Within ML-r2SCAN, the cadmium tin oxide Cd₄Sn₃O₁₀ in I4/mmm is found to have a distance to the next conduction band of 2.53 eV.

LiZn4P3 in R-3m was studied in ML-r2SCAN, where its distance to the next conduction band equals 0.64 eV.

the lithium chromium gold sulfide Li₂CrAuS₄ in P1 was studied in ML-r2SCAN, where its distance to the next conduction band equals 0.37 eV.

Within ML-r2SCAN, HBiW₂O₈ in P2/c is found to have a distance to the next conduction band of 0.06 eV.

C₂₄H₃₀Cl₂N₂O₆ in Pnma was studied in ML-r2SCAN+rVV10, where its distance to the next conduction band equals 0.01 eV.

SrBaHgP2 in Cmc21 was studied in ML-r2SCAN+rVV10, where its distance to the next conduction band equals 0.59 eV.

N21H34O4SP in P1 was studied in ML-r2SCAN+rVV10, where its distance to the next conduction band equals 0.90 eV.

Ca₃O₅C in I4/mcm was studied in ML-r2SCAN, where its distance to the next conduction band equals 0.10 eV.